Machine-learning estimates, not calculations

Formula; Method; Remark; Work of separation [J/m²]
I4/mcm CuAl2 (101) on an I41md TaP (101) substrate; ML-estimated r²SCAN+rVV10; -; 2.58
Pa-3 CuS2 (110) on a P-3m1 CaI2 (0001) substrate; ML-estimated r²SCAN+rVV10; this method failed a lab check: work of separation; 0.18
P-6m2 NbN(10-12) on F-43m ZnSe(100); ML-estimated r²SCAN+rVV10; this method failed a lab check: work of separation; 2.42
I-42d SiO2 (001) on a F-43m BAs (100) substrate; ML-estimated r²SCAN+rVV10; -; 2.23